Estimated by a model fitted to DFT

estimated HSE06 gives a nearest-neighbor I_O–Sb_Al pair in theta-Al2O3 [C2/m] (remark: shallow levels aren't counted) a transition level above valence band (+1/-1) of 5.46 eV.
ML-r²SCAN predicts that C migration by the interstitial mechanism in HfO2 [Pca21] (polar orthorhombic, charge 0) has a migration barrier of 1.39 eV.
estimated r²SCAN predicts that N-vacancy-assisted migration of N-site I in TaN [P-6m2] (WC-type) has a migration barrier of 5.07 eV.
ML-estimated HSE06 predicts that a nearest-neighbor As_Si–Mg_Si pair in 4H-SiC has a binding energy (positive if they attract) (Fermi level at the valence band's top) of -0.15 eV.
ML-estimated HSE06 gives a nearest-neighbor Cd_Ga–N_i pair in wurtzite GaN a binding energy (positive if they attract) (Cd_Ga(-1) + N_i(0) → Cd_Ga–N_i(-1)) of 0.18 eV.
ML-HSE06 gives a nearest-neighbor Si_In–v_Ga pair in InGaZnO4 [P2/m] (chemically ordered alloy) a binding energy (positive if they attract) (Fermi level at the conduction band's bottom) of 1.21 eV.
ML-estimated r²SCAN gives interstitial Mo diffusion in Si2N2O [Cmc2_1] (orthorhombic, neutral) a migration barrier of 0.82 eV.
surrogate HSE06 predicts that a nearest-neighbor Au_Si–Au_Si pair in Si-I has a binding energy (positive if they attract) (Au_Si(0) + Au_Si(0) → Au_Si–Au_Si(0)) of 1.57 eV.
ML-predicted HSE06 predicts that a nearest-neighbor Zn_Ga–Cr_i pair in zinc-blende GaAs (remark: shallow levels aren't counted) has a transition level above valence band (+1/0) of 0.49 eV.
ML-predicted HSE06 gives a nearest-neighbor B_Y–F_i pair in C-type Y2O3 (remark: shallow levels aren't counted) a transition level below conduction band (0/-1) of 4.05 eV.
surrogate HSE06 predicts that interstitial Cu next to interstitial H in beta-Ga2O3 [C2/m] has a binding energy (positive if they attract) (between neutral defects) of 1.01 eV.
ML-HSE06 gives Na on In's site next to a vacancy of P in zinc-blende InP [F-43m] (remark: shallow levels aren't counted) a transition level above valence band (+1/-1) of 0.72 eV.
surrogate HSE06 predicts that a nearest-neighbor F_Se–H_i pair in zinc-blende ZnSe has a binding energy (positive if they attract) (F_Se(+1) + H_i(-1) → F_Se–H_i(0)) of 1.65 eV.
ML-estimated HSE06 predicts that a nearest-neighbor Cu_Ge–Y_Ge pair in hexagonal GeO2 (remark: shallow levels aren't counted) has a transition level above valence band (+1/0) of 1.26 eV.
ML-estimated HSE06 gives a nearest-neighbor In_Al–N_i pair in 2H-AlN a binding energy (positive if they attract) (In_Al(0) + N_i(-1) → In_Al–N_i(-1)) of -0.08 eV.
ML-predicted HSE06 gives Hf on Zr's site next to Te on O's site in monoclinic ZrO2 [P21/c] a binding energy (positive if they attract) (Hf_Zr(0) + Te_O(-1) → Hf_Zr–Te_O(-1)) of 0.18 eV.
estimated HSE06 predicts that a nearest-neighbor P_In–W_In pair in c-In2O3 (remark: shallow levels aren't counted) has a transition level below conduction band (+5/+3) of 0.99 eV.
surrogate HSE06 gives a nearest-neighbor Al_Cu–v_O pair in cuprite Cu2O a binding energy (positive if they attract) (Al_Cu(0) + v_O(0) → Al_Cu–v_O(0)) of -0.02 eV.
surrogate HSE06 gives a substitutional As impurity at the O site paired with vanadium at an interstitial site in cubic Sc2O3 (remark: shallow levels aren't counted) a transition level below conduction band (+8/+6) of 4.85 eV.
ML-estimated HSE06 predicts that Ba on Hf's site next to La on Zr's site in HfZrO4 [Pc] (an ordered alloy) (remark: shallow levels aren't counted) has a transition level above valence band (0/-1) of 0.86 eV.
estimated HSE06 predicts that a nearest-neighbor v_S–Cr_i pair in tungstenite (WS2) [P6_3/mmc] has a binding energy (positive if they attract) (v_S(0) + Cr_i(+1) → v_S–Cr_i(+1)) of 1.65 eV.
ML-estimated HSE06 gives a nearest-neighbor Ca_Sn–N_O pair in cassiterite (SnO2) (remark: shallow levels aren't counted) a transition level above valence band (+2/+1) of 1.28 eV.
estimated HSE06 gives a nearest-neighbor Al_In–K_i pair in CuAu-I ordered InGaAs2 [P-4m2] (chemically ordered alloy) a binding energy (positive if they attract) (Al_In(0) + K_i(+1) → Al_In–K_i(+1)) of -0.03 eV.
ML-predicted HSE06 gives a nearest-neighbor B_C–F_C pair in cubic diamond (C) a binding energy (positive if they attract) (B_C(-1) + F_C(0) → B_C–F_C(-1)) of 1.95 eV.